Predictions of a model fitted to DFT for materials that may not exist

ML-r2SCAN meta-GGA run on AgF6KRb in P2_1/c, #14 finished: average electron effective mass = 17.0 m_e
ML-r2SCAN+rVV10 run on InSiTe3 in P63/mcm finished: average electron effective mass = 0.31 m_e